Estimated by a model fitted to DFT

Formula, System, Functional, Binding energy of the complex formed via Al_N(0) + P_Al(+2) → Al_N–P_Al(+2) [eV]
wurtzite AlN, nearest-neighbour configuration of the Al-on-N substitution and P on the Al sublattice, ML-predicted HSE06, 2.09